ZnMgTe (Zn content 81.25%)/GaSb heterojunction (substrate: GaSb(001)) by ML-HSE06 + spin-orbit coupling (remark: this method failed a lab check) => barrier height for holes going from Zn<sub>0.8125</sub>Mg<sub>0.1875</sub>Te to GaSb -0.9 eV
LaW<sub>2</sub>Fe<sub>6</sub> [Immm] by ML-DFT-r2SCAN => E<sub>form</sub> 0.2 eV/atom
amorphous molybdenum-silicon-boron (22 at.% Mo, 50 at.% Si and 28 at.% B) by ML-DFT-r2SCAN (remark: a learned potential made the glass) => E<sub>form</sub> 0.2 eV/atom
PdAuBi [F-43m] by ML-DFT-r2SCAN => K<sub>0</sub> 107 GPa
InAlP (In content 37.5%)/ZnMgSe (Zn content 68.75%) heterojunction (substrate: GaP(001)) by ML-HSE06 + spin-orbit coupling (remark: this method failed a lab check) => barrier height for electrons going from In<sub>0.375</sub>Al<sub>0.625</sub>P to Zn<sub>0.6875</sub>Mg<sub>0.3125</sub>Se 0.2 eV
La<sub>2</sub>SnAs [Cmcm] by ML-r2SCAN+rVV10 => estimated E<sub>g</sub> 0.0 eV
HfO<sub>2</sub>–Hf<sub>3</sub>Y interface by ML-DFT-r2SCAN (remark: a learned potential made the glass) => work per unit area to separate the interface without relaxation 3.6 J m-2
TaC (100)/MoSSe monolayer (S side down) junction by ML-r2SCAN+rVV10 => energy per unit area to separate the interface into unrelaxed slabs 0.8 J m-2
amorphous Bi81Ba19 oxide by ML-r2SCAN+rVV10 (remark: a learned potential made the glass) => E<sub>form</sub> -1.5 eV/atom
CsLiH2Cl8 [P-1] by ML-r2SCAN+rVV10 => m<sub>h</sub>* 4 m₀
film of tetragonal FePt (101) on tetragonal CoPt (001) by ML-r2SCAN+rVV10 (remark: this method failed a lab check) => interfacial work of separation 4.7 J m-2
Zr (0001)/ZrS<sub>2</sub> monolayer junction by ML-r2SCAN+rVV10 with HSE06 band edges (remark: this method failed a lab check) => E<sub>c</sub> − E<sub>F</sub> at the interface 0.6 eV
Nb<sub>4</sub>PbAs<sub>5</sub> [P-3m1] by ML-r2SCAN+rVV10 => shear modulus G 43 GPa
K3EuSi2O7 [P63/mmc] by ML-DFT-r2SCAN => m<sub>h</sub>* 6 m₀
Ti<sub>2</sub>MoMg(111) surface [Fm-3m] by ML-DFT-r2SCAN => work function φ 3.6 eV
ZrCrCSb [P-3m1] by ML-DFT-r2SCAN => K<sub>0</sub> 120 GPa
SrCdPbI6 [P1] by ML-DFT-HSE06 => estimated E<sub>g</sub> 3.4 eV
amorphous Si55B28P17 oxide by ML-DFT-r2SCAN (remark: a learned potential made the glass) => static relative permittivity ε<sub>r</sub> 3.9
KNaHg<sub>6</sub>S<sub>4</sub> [P1] by ML-DFT-r2SCAN => clamped-ion permittivity ε<sub>∞</sub> computed with the r2SCAN functional 6.7
Na16Ag8Sb7As [Amm2], Na vacancy by ML-DFT-HSE06 (remark: further charges may be stable) => charge-state transition level (+1/0) referenced to the VBM 0.0 eV
SrSc<sub>2</sub>O<sub>2</sub> [R-3m], neutral oxygen vacancy (V<sub>O</sub>), O-rich conditions by ML-DFT-r2SCAN => formation energy E<sub>f</sub> 6.8 eV
Ca<sub>2</sub>NdSbO<sub>6</sub> [P2<sub>1</sub>/c], 300 K by ML-DFT-r2SCAN => lattice contribution to thermal conductivity in the isotopically pure limit 2.6 W/(m·K)
LaTe contact to AlSb (001) by ML-DFT-r2SCAN => interface energy E<sub>int</sub> 0.1 J m-2
Y<sub>2</sub>WGa<sub>6</sub>(11-23) surface [R-3m] by ML-DFT-r2SCAN => work function φ 4.0 eV